Values estimated by a neural network for known or invented materials (not simulated directly):

We ran ML-r2SCAN meta-GGA on ZnGe3O4 [Pm] and found that its clamped-ion permittivity ε_∞ computed with the r2SCAN functional is 5.47.
When Bi3Mg2As3O14 [R-3m] is calculated with ML-HSE06 hybrid DFT, the electronic dielectric constant is 4.25.